Machine-learning estimates, not calculations

With surrogate r²SCAN+rVV10, we obtain for cubic HfIr3(100)/cubic HfC(100) a work of separation of 3.9 J/m².
With surrogate r²SCAN+rVV10, we obtain for orthorhombic Cu3Al(100)/cubic LuMg(111) a work of separation of 2.54 J/m².
Calculations on trigonal Ta2N(0001)/cubic LiBr(100) with surrogate r²SCAN+rVV10 (remark: this method failed a lab check: work of separation) yield a work of separation of 0.67 J/m².
With surrogate r²SCAN+rVV10, we obtain for rhombohedral CuInO2(01-12)/cubic ScPdSb(110) a work of separation of 2.02 J/m².
With surrogate r²SCAN+rVV10, we obtain for orthorhombic MgTe2O5(001)/cubic AlSb(110) a work of separation of 0.64 J/m².
With surrogate r²SCAN+rVV10, we obtain for cubic Fe(100)/cubic HfPdSn(100) (remark: this method failed a lab check: work of separation) a work of separation of 3.43 J/m².
With surrogate r²SCAN+rVV10, we obtain for Ca(111) on Ni2Si(100) (remark: this method has passed no lab check, and failed one on pairs that react) a work of separation of 2.65 J/m².
With surrogate r²SCAN+rVV10, we obtain for RuAl(110) on BaO-terminated BaZrO3(001) (remark: this method failed a lab check: a work of adhesion's change between two substrates) a work of separation of 0.98 J/m².
With surrogate r²SCAN+rVV10, we obtain for Pm-3m Ti3AlC(110) on P63/mmc Ti2AlN(0001) a work of separation of 4.32 J/m².
With surrogate r²SCAN+rVV10, we obtain for cubic ZnGa2O4(110)/cubic AlAs(110) a work of separation of 1.71 J/m².
Calculations on orthorhombic CrB4(001)/rhombohedral SrSn2As2(0001) with surrogate r²SCAN+rVV10 yield a work of separation of 1.21 J/m².
With surrogate r²SCAN+rVV10, we obtain for hexagonal MnSb(10-10)/cubic CsAu(110) (remark: this method failed a lab check: work of separation) a work of separation of 0.75 J/m².
With surrogate r²SCAN+rVV10, we obtain for Fm-3m KF(100) on P-4m2 Ga2AsP(100) [zincblende (110)] a work of separation of 0.41 J/m².
Calculations on hexagonal TaS2(0001)/tetragonal Sr2TiO4(001) with surrogate r²SCAN+rVV10 (remark: this method failed a lab check: work of separation) yield a work of separation of 0.62 J/m².
Calculations on Pm-3m YbPd(110) on Pnma Sn2S3(001) with surrogate r²SCAN+rVV10 (remark: this method failed a lab check: work of separation) yield a work of separation of 1.76 J/m².
With surrogate r²SCAN+rVV10, we obtain for hexagonal Zr5Si3(10-10)/orthorhombic SrTa2O6(001) (remark: this method failed a lab check: work of separation) a work of separation of 2 J/m².
With surrogate r²SCAN+rVV10, we obtain for tetragonal HfSiO4(101)/orthorhombic BaCO3(100) a work of separation of 0.88 J/m².
Calculations on rhombohedral LaAlO3(10-14)/cubic SrMnO3(110) with surrogate r²SCAN+rVV10 yield a work of separation of 3.6 J/m².
Calculations on Cmcm YGe(111) on R-3m SrZrN2(10-14) with surrogate r²SCAN+rVV10 (remark: this method failed a lab check: work of separation) yield a work of separation of 1.15 J/m².
With surrogate r²SCAN+rVV10, we obtain for P-4m2 Si3Ge(110) [diamond structure (100)] on Cmce Bi2TeO6(010) a work of separation of 3.53 J/m².
With surrogate r²SCAN+rVV10, we obtain for tetragonal Hf5Te4(110)/orthorhombic OsAs2(010) (remark: this method failed a lab check: work of separation) a work of separation of 1.24 J/m².
With surrogate r²SCAN+rVV10, we obtain for P-6m2 WN(0001) on C2/c Cu6Sn5(001) a work of separation of 3.75 J/m².
With surrogate r²SCAN+rVV10, we obtain for rhombohedral Mo3Te4(01-12)/cubic V3Sn(100) a work of separation of 1.84 J/m².
With surrogate r²SCAN+rVV10, we obtain for orthorhombic Cu3Ge(001)/tetragonal NbGa3(001) a work of separation of 2.67 J/m².